Estimated by a model fitted to DFT

1. zircon (ZrSiO<sub>4</sub>), antimony dopant on a silicon site next to a beryllium interstitial: surrogate HSE binding energy (positive if they attract) (between neutral defects) 1.53 eV
2. monoclinic ZrO<sub>2</sub> (space group P2<sub>1</sub>/c, monoclinic), hafnium dopant on a zirconium site next to a selenium dopant on an oxygen site: ML-estimated HSE binding energy (positive if they attract) (Fermi level at the conduction band's bottom) 0.07 eV
3. wurtzite GaN (space group P63mc), Ca on Ga's site next to interstitial N: ML-predicted HSE (remark: shallow levels aren't counted) transition level above valence band (+2/+1) 0.87 eV
4. monoclinic HfO<sub>2</sub> (space group P2<sub>1</sub>/c, monoclinic), Cd<sub>i</sub> migration, +2 charge state: estimated r²SCAN migration barrier 2.52 eV
5. tungstenite (WS<sub>2</sub>) (space group P6<sub>3</sub>/mmc, hexagonal), silver dopant on a tungsten site next to a potassium dopant on a tungsten site: ML-predicted HSE binding energy (positive if they attract) (between neutral defects) 1.66 eV
6. hcp Co (space group P6<sub>3</sub>/mmc, hexagonal), cobalt-vacancy-assisted migration of cobalt-site carbon: surrogate r²SCAN migration barrier 0.97 eV
7. alpha-quartz SiO<sub>2</sub> (space group P3<sub>2</sub>21, trigonal), beryllium dopant on a silicon site next to a silicon vacancy: ML-HSE (remark: shallow levels aren't counted) transition level above valence band (0/-1) 2.58 eV
8. GaAs, silicon dopant on a gallium site next to a strontium dopant on a gallium site: surrogate HSE binding energy (positive if they attract) (Si_Ga(+1) + Sr_Ga(-1) → Si_Ga–Sr_Ga(0)) 0.45 eV